Estimated by a model fitted to DFT

Compound; Space group; Case; Functional; Remark; Result
α-quartz SiO2; -; sodium at a silicon site beside hafnium replacing a silicon atom; estimated HSE06; -; equilibrium binding energy at the conduction band's bottom 0.23 eV
HfO2; Pca21; N replacing an O atom paired with a Hf interstitial; surrogate HSE06; -; energy lowering upon pairing, N_O(-1) + Hf_i(+2) → N_O–Hf_i(+1) 0.97 eV
α-Al2O3; -; vacant O site with Ta on the Al sublattice as its nearest neighbour; ML-predicted HSE06; shallow levels aren't counted; E_C − ε(-2/-3) 0.26 eV
wurtzite AlN; P63mc; N vacancy beside Fe substituting for Al; ML-estimated HSE06; -; binding energy (positive if they attract) (Fe_Al(0) + v_N(+1) → Fe_Al–v_N(+1)) 0.53 eV